Properties predicted by machine learning (not calculations)

formula, space group, theory, ħω_p [eV]
MnFeNiSn, F-43m, ML-r²SCAN, 4.93
Mg2FeNi6B6, No. 216, ML-r²SCAN, 2.39
SrPd2Ga3, No. 191, ML-r²SCAN, 5.60
Hf4PdGa3, No. 25, ML-r²SCAN, 3.48